Machine-learning estimates, not calculations

InGaAs2 (001) [zincblende (100)] with a Pt (100) overlayer was studied in surrogate r²SCAN+rVV10 (remark: this method failed a lab check: work of separation), where its W_sep equals 2.92 J m⁻². Within surrogate r²SCAN+rVV10, TmAu (100) with a Cu (111) overlayer is found to have a W_sep of 2.97 J m⁻². PbSe (111) with a TaN (10-10) [P-6m2] overlayer was studied in surrogate r²SCAN+rVV10 (remark: this method failed a lab check: work of separation), where its W_sep equals 0.6 J m⁻². ZnSe (100) with a Zr3AlN (001) overlayer was studied in surrogate r²SCAN+rVV10 (remark: this method failed a lab check: work of separation), where its W_sep equals 1.98 J m⁻².